Estimates only: a machine-learned model predicted what each named method would give, and no value below is a calculation or measurement. Some random noise has been added.

For a system consisting of the Al-on-Ge substitution at the boundary between Ge(110) and a film of Nb3Ge (A15) (remark: an idealized interface), the ML-predicted r2SCAN dopant segregation energy is -0.6 eV.
When the Li/Ge(110) heterointerface hosting the Si_Ge substitutional defect (remark: an idealized interface) is treated with ML-predicted r2SCAN, the energy of segregation (dopant at the optimal interface site minus dopant in the semiconductor) is about 0.0 eV.
System: an extra N atom between lattice sites sitting between the Re film and the Ge(110) surface (remark: an idealized interface); functional: ML-predicted r2SCAN; best-site segregation energy (interface minus semiconductor interior): -2.0 eV.
The ML-predicted r2SCAN result for the dopant segregation energy (positive if the dopant prefers the semiconductor interior to every interface site) of an interstitial Pd atom sitting between the Os film and the Ge(001) surface (remark: an idealized interface) is about -2.4 eV.
With ML-predicted r2SCAN, the best-site segregation energy for interstitial Pd at the interface of Si(001) with an overlayer of Sc5Sn3 (remark: an idealized interface) is -1.7 eV.
For the dopant segregation energy (positive if the dopant prefers the semiconductor interior to every interface site) of an extra O atom between lattice sites at the interface that SiGe(110) forms with W (remark: an idealized interface), ML-predicted r2SCAN yields -1.4 eV.
ML-predicted r2SCAN predicts the best-site segregation energy (interface minus semiconductor interior) for As at a site normally held by Si at the interface of VPt on SiGe(110) (remark: an idealized interface) to be -1.1 eV.
The ML-predicted r2SCAN data give the bulk-to-interface transfer energy (dopant energy at the best interface site minus that in the semiconductor) for Co at an interstitial site at the boundary between Si(110) and a film of Os (remark: an idealized interface) as -2.3 eV.
The value we adopt for the ML-predicted r2SCAN energy of segregation (dopant at the optimal interface site minus dopant in the semiconductor) of interstitial C at the SiGe3(001) face beneath a layer of amorphous Ta0.8Zr0.2O2.4 (remark: an idealized interface; a learned potential made the glass) is about -2.85 eV.
Note that the ML-predicted r2SCAN segregation energy for substitutional N at the boundary between SiGe(001) and a film of Hf5Ga3 (remark: an idealized interface) is about -5.0 eV.
